Estimates, from a fitted model

compound | ML-estimated volume per atom [Å³]
Ca3Tm5Cd2Si2Sb6 is 26
K3IrAs2O8 is 15.5
Ag6Sn2ClO7F3 is 15.0
VCdSn2 (Fm-3m) is 21
Al24Cd2Fe3Ni7 is 14.8
Ca0.3Sr0.7NdFe2O6 is 11.6
K3BrO is 28
LiAgTe is 23
LiLaH2Mo2O9 is 12.9
SnH4C2I3 is 23
C6ClPbN3O2 is 16.4
Cs6K2La8Sn3Se22 is 33
triclinic KSnH2V2O5F (No. 2) is 13.0
PrNbGe is 22
K3FeF6 is 16.4
NbSe2Cl6 is 27